Estimated by a model fitted to DFT

ML-HSE06 gives the Fe interstitial, q = +3 in AlN (wurtzite) a diffusion barrier of 2.11 eV.
ML-HSE06 gives one Sb atom in place of a host Si atom immediately neighbouring Cl occupying one C site in 3C-SiC (F-43m) a neutral-state association energy of 0.53 eV.
ML-HSE06 gives an interstitial Li atom immediately neighbouring Ta substituting for Hf in Hf0.5Zr0.5O2 in hafnia's polar orthorhombic form, with Hf and Zr in alternate (001) planes a binding energy (positive if they attract) (Ta_Hf(-3) + Li_i(-1) → Ta_Hf–Li_i(-4)) of 0.82 eV.
estimated HSE06 gives one O atom in place of a host Al atom next to an interstitial Cu atom in alpha-Al2O3 (remark: shallow levels aren't counted) a thermodynamic +4/+3 level above the valence band of 0.24 eV.
ML-HSE06 gives Li on the Zn site next to Si on the Zn site in InGaZnO4 (P2/m) (an ordered alloy) a neutral binding energy of 3.25 eV.
ML-predicted HSE06 gives the Ca_B-Sr_B pair in h-BN (P63/mmc) (remark: shallow levels aren't counted) a +1/0 level below the conduction band minimum of 4 eV.
ML-HSE06 predicts that the O_Sc-V_O complex in cubic Sc2O3 has a pair binding energy (O_Sc(-1) + v_O(+1) → O_Sc–v_O(0)) of 2.07 eV.
surrogate HSE06 predicts that Ba substituting for Zr next to Hf substituting for Zr in m-ZrO2 (remark: shallow levels aren't counted) has a 0/-2 thermodynamic level (from VBM) of 1.59 eV.